# Neural-network predictions for possibly hypothetical materials (not calculations)

We ran ML-DFT (r2SCAN) on tetragonal Bi2HfSi2 (space group I4/mmm) and found that its spectral reflectance R(λ) at 450 nm is 58.9 %.
When orthorhombic Cr3Ga4La2 (space group Cmce) is calculated with ML-DFT (r2SCAN), the ε″ (interband, 5 eV) is 8.8.